Estimates for ideal, clean interfaces

Within estimated r2SCAN+rVV10, Fm-3m Cu(100) on Pbca PdS2(001) (remark: this method failed a lab check: work of separation) is found to have a work per unit area to separate the interface into two free surfaces of 1.31 J m-2.
a Ni(110)/NbGa₃(112) stack was studied in estimated r2SCAN+rVV10, where its work per unit area to separate the interface into two free surfaces equals 4.13 J m-2.
a Ra(110)/triclinic HfZrO₄(001) [baddeleyite (001)] stack was studied in estimated r2SCAN+rVV10 (remark: this method failed a lab check: work of separation), where its work per unit area to separate the interface into two free surfaces equals 0.92 J m-2.
Within estimated r2SCAN+rVV10, a ZnGeN₂(010)/BeSe(110) stack is found to have a work per unit area to separate the interface into two free surfaces of 0.72 J m-2.
Within estimated r2SCAN+rVV10, Pm-3m NdB6(111) on Fm-3m Pt(111) is found to have a work per unit area to separate the interface into two free surfaces of 3.38 J m-2.
the interface between Rh(111) and NaCl(110) was studied in estimated r2SCAN+rVV10 (remark: this method failed a lab check: a work of adhesion's change between two substrates), where its reversible work per unit area to separate the interface into two free surfaces equals 0.61 J m-2.
P-3m1 Co2AlSi2(01-11) on I4/mcm Pt3Ge(101) was studied in estimated r2SCAN+rVV10, where its work per unit area to separate the interface into two free surfaces equals 3.31 J m-2.
Within estimated r2SCAN+rVV10, a CrB₄(001)/YH₂(111) stack is found to have a work per unit area to separate the interface into two free surfaces of 2.42 J m-2.
Pbcn Rh2S3(100) on Cmcm BaZnOS(001) was studied in estimated r2SCAN+rVV10, where its work per unit area to separate the interface into two free surfaces equals 0.58 J m-2.
a NaI(100)/K₂SnCl₆(100) stack was studied in estimated r2SCAN+rVV10, where its work per unit area to separate the interface into two free surfaces equals 0.15 J m-2.
a LaMg₃(111)/Si(100) stack was studied in estimated r2SCAN+rVV10 (remark: this method failed a lab check: work of separation), where its work per unit area to separate the interface into two free surfaces equals 2.75 J m-2.
Within estimated r2SCAN+rVV10, a Pd₇Se₄(100)/CoSn₂(101) stack is found to have a work per unit area to separate the interface into two free surfaces of 2.07 J m-2.
Within estimated r2SCAN+rVV10, the interface between Sr(111) and ZnWO₄(010) (remark: this method failed a lab check: a work of adhesion's change between two substrates) is found to have a reversible work per unit area to separate the interface into two free surfaces of 1.63 J m-2.
La(001) on Al2O3(01−12) (corundum structure) was studied in estimated r2SCAN+rVV10 (remark: this method failed a lab check: a work of adhesion's change between two substrates), where its reversible work per unit area to separate the interface into two free surfaces equals 1.46 J m-2.
Within estimated r2SCAN+rVV10, a MnAl(001)/Mo₅Si₃(100) stack is found to have a work per unit area to separate the interface into two free surfaces of 4.41 J m-2.
Within estimated r2SCAN+rVV10, a CoPt(001)/AlAs(100) stack (remark: this method failed a lab check: work of separation) is found to have a work per unit area to separate the interface into two free surfaces of 3.05 J m-2.
a LiPd(101̄1)/Pd₂Si(112̄1) stack was studied in estimated r2SCAN+rVV10, where its work per unit area to separate the interface into two free surfaces equals 2.86 J m-2.
Within estimated r2SCAN+rVV10, a Sn(101)/Nb₃Au(110) stack is found to have a work per unit area to separate the interface into two free surfaces of 3.35 J m-2.
Within estimated r2SCAN+rVV10, a Zr₂InN(101̄0)/Ta(110) stack is found to have a work per unit area to separate the interface into two free surfaces of 2.13 J m-2.
a ScSi(001)/ScAlN₂(100) [wurtzite (11-20)] stack was studied in estimated r2SCAN+rVV10 (remark: this method failed a lab check: work of separation), where its work per unit area to separate the interface into two free surfaces equals 1.68 J m-2.
Within estimated r2SCAN+rVV10, a ZrRu(110)/YMg(110) stack is found to have a work per unit area to separate the interface into two free surfaces of 2.93 J m-2.
a ThCl₄(100)/WSe₂(0001) stack was studied in estimated r2SCAN+rVV10, where its work per unit area to separate the interface into two free surfaces equals 0.17 J m-2.
a RuGa₂(010)/Zn₂PN₃(100) stack was studied in estimated r2SCAN+rVV10, where its work per unit area to separate the interface into two free surfaces equals 1.65 J m-2.
Within estimated r2SCAN+rVV10, P42/mnm IrO2(101) on I4/mmm Cs2HgO2(001) (remark: this method failed a lab check: work of separation) is found to have a work per unit area to separate the interface into two free surfaces of 0.54 J m-2.
a Ta₂N(0001)/BaCO₃(001) stack was studied in estimated r2SCAN+rVV10 (remark: this method failed a lab check: work of separation), where its work per unit area to separate the interface into two free surfaces equals 0.82 J m-2.
a PtGe₂(010)/monoclinic MoO₂(100) stack was studied in estimated r2SCAN+rVV10, where its work per unit area to separate the interface into two free surfaces equals 1.13 J m-2.
Within estimated r2SCAN+rVV10, a Cu₃Al(100)/TeO₂(110) stack (remark: this method failed a lab check: work of separation) is found to have a work per unit area to separate the interface into two free surfaces of 0.81 J m-2.
Within estimated r2SCAN+rVV10, a ScPt(111)/Al(100) stack is found to have a work per unit area to separate the interface into two free surfaces of 3.06 J m-2.
Within estimated r2SCAN+rVV10, Fm-3m PtIn2(111) on I-42m V3S(110) is found to have a work per unit area to separate the interface into two free surfaces of 1.94 J m-2.
Fm-3m Li2S(110) on Pnnm OsAs2(010) was studied in estimated r2SCAN+rVV10, where its work per unit area to separate the interface into two free surfaces equals 1.05 J m-2.
Within estimated r2SCAN+rVV10, R3m RbIO3(11-20) on R3c BiAlO3(11-20) is found to have a work per unit area to separate the interface into two free surfaces of 0.9 J m-2.
Within estimated r2SCAN+rVV10, P63/mmc Mg(10-10) on Cmcm SrSn(010) is found to have a work per unit area to separate the interface into two free surfaces of 1.04 J m-2.